Calculated results with some random noise added

Formula  Symmetry  Case  Method  Result
theta-Al2O3  C2/m  F on O's site next to Hf on Al's site  approximate hybrid DFT (HSE06)  binding energy for F_O⁺¹ + Hf_Al⁻¹ → (F_O-Hf_Al)⁰ (positive means attraction) 0.88 eV
zinc(II) oxide  -  Cu–Si defect pair (Cu_Zn–Si_Zn)  approximate hybrid DFT (HSE06)  binding energy for neutral defects (positive means attraction) 1.23 eV